Estimated by a model fitted to DFT

An yttrium–fluorine defect pair (Y(Hf)–Fᵢ) in ferroelectric orthorhombic hafnium oxide was studied in ML-HSE06 hybrid DFT, where its E_bind (> 0 is attractive) for Fermi level at the conduction band minimum equals 0.23 eV. An aluminum–boron defect pair (Al(Ga)–B(Ga)) in beta-gallium oxide was studied in ML-HSE06 hybrid DFT (remark: shallow levels aren't counted), where its charge-state transition level (1+/0) referenced to the VBM equals 0.62 eV.